According to ML-r²SCAN+rVV10, Ni (111) in contact with BaO-terminated BaSnO3 (001) (cubic perovskite structure) (remark: this method failed a lab check) has a work of separation of 0.88 J/m².
At the ML-r²SCAN+rVV10 level, V(110) on HfSiO4(100) (zircon structure) (remark: this method failed a lab check) shows a work of separation of 1.78 J/m².